{"formula": "GaAs(001)/Co2Si interface", "xc": "ML-r2SCAN", "interfacial energy σ [J/m^2]": 1.67}
{"formula": "Ga2AsP(110)/NbIr3 interface", "xc": "ML-r2SCAN", "interfacial energy σ [J/m^2]": 1.04}
{"formula": "TiIr on ZnTe(110)", "xc": "ML-r2SCAN", "interfacial energy σ [J/m^2]": 0.88}
{"formula": "SiGe(110)/YPb3 interface", "xc": "ML-r2SCAN", "interfacial energy σ [J/m^2]": 0.37}
{"formula": "β-Ga2O3(001)/Sc3RuC4 interface", "xc": "ML-r2SCAN", "interfacial energy σ [J/m^2]": -2.63}
{"formula": "O-terminated diamond(111)/LaSi2 interface", "xc": "ML-r2SCAN", "interfacial energy σ [J/m^2]": -6.25}
{"formula": "H-terminated diamond(111)/MnSi interface", "xc": "ML-r2SCAN", "interfacial energy σ [J/m^2]": 1.67}
{"formula": "InGaP2(110)/Ni3Si interface", "xc": "ML-r2SCAN", "interfacial energy σ [J/m^2]": 1.00}
{"formula": "InGaAs2(001)/Ti4P3 interface", "xc": "ML-r2SCAN", "interfacial energy σ [J/m^2]": 0.72}
{"formula": "Hf3Ge2 on AlGaN2(000-1)", "xc": "ML-r2SCAN", "interfacial energy σ [J/m^2]": 0.35}
{"formula": "ZnSe(001)/Pt3Zn interface", "xc": "ML-r2SCAN", "interfacial energy σ [J/m^2]": 1.00}
{"formula": "ZnO(000-1)/VIr interface", "xc": "ML-r2SCAN", "interfacial energy σ [J/m^2]": -0.53}